crystal & theory & remark & electron injection barrier [eV] \\
\hline
monolayer SnSe contacted by CoSi2(110) & ML-r²SCAN+rVV10 with HSE06 band edges & this method failed a lab check & 0.90 \\
monolayer GaS on Mo(110) & ML-r²SCAN+rVV10 with HSE06 band edges & this method failed a lab check & 0.82 \\
monolayer SnS2 contacted by Cd(0001) & ML-r²SCAN+rVV10 with HSE06 band edges & this method failed a lab check & 0.12 \\
monolayer MoS2 on Mg(0001) & ML-r²SCAN+rVV10 with HSE06 band edges & this method failed a lab check & 0.39 \\